The ML-estimated thermionic work function of MnAsS3 is generally given as 5.19 electron volts.